Rough figures, taken from calculations and perturbed at random.

The predicted electron barrier for a ScSi/Si(100) Schottky contact, with Sb segregated at the interface (remark: this method failed its lab check), using approximate r²SCAN with HSE06 band edges, is about 0.44 eV.
The short answer is that the approximate r²SCAN+rVV10 with HSE06 band edges electron barrier for Pnma NiSi(001) on C2/c Y2MoO6(110) (remark: this method failed a lab check: a barrier's change between two metals on one substrate) is 0.3 eV.
Within approximate r²SCAN with HSE06 band edges, the electron barrier for a MgY/In2AsP(110) Schottky contact (remark: this method failed its lab check) comes to about -0.51 eV.
The approximate r²SCAN+rVV10 with HSE06 band edges prediction for the electron barrier of ScPt3(100) deposited on In2Si2O7(110) (remark: this method failed a lab check: a barrier's change between two metals on one substrate) is 0.71 eV.
The approximate r²SCAN with HSE06 band edges functional places the electron barrier for a ScAs/diamond(110) Schottky contact (remark: this method failed its lab check) at about 3.95 eV.
At the approximate r²SCAN with HSE06 band edges level, the electron barrier for a Rh2Si/β-Ga2O3(001) Schottky contact (remark: this method failed its lab check) is about 0.90 eV.
In this work, the electron barrier for Ti2AlN(0001) deposited on cubic CdS(110) (remark: this method failed a lab check: a barrier's change between two metals on one substrate) at the approximate r²SCAN+rVV10 with HSE06 band edges level is -0.01 eV.
Property: electron barrier; system: ZrSi2 on Si(001), with segregated Sb (remark: this method failed its lab check); approximate r²SCAN with HSE06 band edges value: about 0.16 eV.
We report the approximate r²SCAN with HSE06 band edges electron barrier for a Hf5Si3/Si(111) Schottky contact, with Ba segregated at the interface (remark: this method failed its lab check) as about 0.66 eV.
The approximate r²SCAN with hybrid band edges data give the electron barrier for the GaN–a-Ga0.6Pr0.4O0.91N0.39 interface (remark: a learned potential made the glass; this method failed a lab check: barrier for electrons; 4f levels left out) as about 0.9 eV.
The electron barrier obtained with approximate r²SCAN with HSE06 band edges for Ti3Rh5 on GaN(000-1) (remark: this method failed its lab check) is about 0.1 eV.
We consider a Ti3SiC2/ZnTe(001) Schottky contact (remark: this method failed a lab check: a barrier's change between two contacts on one III–V crystal; this method failed a lab check: a barrier's change between two nitrides or other such compounds on Si or Ge), for which the approximate r²SCAN with HSE06 band edges electron barrier is about 0.47 eV.
For reference, the approximate r²SCAN with HSE06 band edges electron barrier for a Co/InGaP2(110) Schottky contact (remark: this method failed a lab check: a barrier's change between two contacts on one III–V crystal; this method failed a lab check: a barrier's change between two nitrides or other such compounds on Si or Ge) is about 1.00 eV.
[approximate r²SCAN with HSE06 band edges] The electron barrier for a ScGa/InP(100) Schottky contact (remark: this method failed its lab check) is about 0.34 eV.
